| crystal | space group | system | theory | remark | result |
|---|---|---|---|---|---|
| B3 MgTe | - | substitutional Sb on the Te site | ML-hybrid DFT (HSE06) | further charges may be stable | transition level ε(+/0) measured from the VBM 0.70 eV |
| BPrAg₂O₄ | Fddd | - | ML-DFT (r2SCAN) | - | ΔE_f -2.00 eV/atom |
| 1L-arsenene contacted by Co(101̄0) | - | - | ML-r2SCAN+rVV10 | - | W_ad (unrelaxed) 2.03 J/m2 |
| Y₂IrPd₃Ge₄ | P4̄m2 | - | ML-DFT (r2SCAN) | - | estimated electronic band gap 0.00 eV |
| Na2V3HS6 | P63/mcm | - | ML-r2SCAN+rVV10 | - | bulk modulus 57 GPa |
| interface between Mo₃Co and a-HfO₂ | - | - | ML-DFT (r2SCAN) | a learned potential made the glass; this method failed a lab check | Φ_m,eff 3.92 eV |
| Zr₃Sn₂H₁₅ | Pm | - | ML-HSE06 with spin-orbit coupling | - | estimated electronic band gap 0.00 eV |
| silicon-arsenic-selenium glass (16 at.% Si, 74 at.% As and 10 at.% Se) | - | - | an ML model of a learned potential | - | dens. 4.17 g/cm³ |
| TeO₂ | P4₂/mbc | neutral missing O atom, O-rich conditions | ML-r2SCAN+rVV10 | - | ΔE_f 2.70 eV |
| 1L-WSe₂ contacted by 1T-TaS₂ | - | - | ML-r2SCAN+rVV10 with HSE06 band edges | this method failed a lab check | Schottky barrier Φ_n 1.54 eV |
| Sn-Nb-O glass (cation ratio Sn:Nb = 75:25) | - | - | ML-r2SCAN with HSE06's shift | a learned potential made the glass; this method failed a lab check | estimated Tauc bandgap E_g 3.27 eV |
| Be5Zn3Ge5N12 | P-42m | at 300 K | ML-DFT (r2SCAN) | - | isotopically pure lattice thermal conductivity 49 W/m·K |